Q: What does ML-r²SCAN give for trigonal Cs₂O₃Te in P321?
A: The shear modulus is 7.9 GPa.

Q: What does ML-r²SCAN give for crystalline Ta3YN4 on amorphous SiO2 (remark: a learned potential made the glass)?
A: The unrelaxed work of separation is 1.11 J/m².

Q: What does ML-r²SCAN give for tetragonal La₄OSe₂(112) surface in I4/mmm?
A: The surface energy is 0.69 J/m².

Q: What does ML-r2SCAN with HSE06 band edges give for a bismuth-on-strontium antisite defect in triclinic Bi₆O₂₀SrV₄ in P1̄ (remark: further charges may be stable)?
A: The transition level above valence band (+1/0) is 2.97 eV.

Q: What does ML-r²SCAN give for tetragonal Ag₂GaZn₃ in P4/mmm?
A: The plasma frequency is 8.56 eV.

Q: What does ML-r²SCAN give for NiSb₂ in contact with 6H-SiC (0001)?
A: The interface energy is 1.55 J/m².

Q: What does ML-r²SCAN give for rhombohedral CrNZr in R3̄m?
A: The shear modulus is 122 GPa.

Q: What does ML-r²SCAN give for orthorhombic Au₄Mg₃Sr₃ in Amm2?
A: The shear modulus is 19.3 GPa.

Q: What does ML-r²SCAN give for Mg dissolved in Ir at 700 K?
A: The free energy of segregation to grain boundaries is -0.40 eV.

Task: estimate the ML-GGA-PBEsol result for tetragonal AsBMn(112) surface in I4/mmm.
Answer: work function 4.83 eV

Q: What does ML-r²SCAN give for the (11-23) surface of AgAsO3 in R-3?
A: The ionization potential is 6.38 eV.

Task: estimate the ML-r2SCAN+rVV10 result for melt-quenched amorphous (Ta₂O₅)₀.₈₀₆(SiO₂)₀.₁₄₈(Al₂O₃)₀.₀₄₆ (remark: a learned potential made the glass).
Answer: formation energy -3.03 eV/atom

Task: estimate the ML-r²SCAN result for rhombohedral O₁₀SrV₂Zn₂ in R3̄m (remark: without LO-TO splitting).
Answer: top optical phonon 1150 cm⁻¹

Q: What does ML-r²SCAN give for Se as a dilute alloying solute in cubic Cr in Im3̄m?
A: The heat of solution from its element is 1.61 eV.

Task: estimate the ML-HSE06 result for AsMg2CuO6 in Cmcm.
Answer: electronic permittivity 4.03

Q: What does ML-r2SCAN+rVV10 give for cubic RbAu (100) grown on cubic Cu₃TaSe₄ (100) (remark: this method failed a lab check)?
A: The work of separation is 0.84 J/m².